Machine-learning estimates, not calculations

## rutile TiO2 [P42/mnm], Zr occupying one Ti site paired with Be at a site normally held by Ti at nearest-neighbour distance
estimated HSE06 results
energy gain upon Be_Ti(+1) + Zr_Ti(0) → Be_Ti–Zr_Ti(+1): 0.15 eV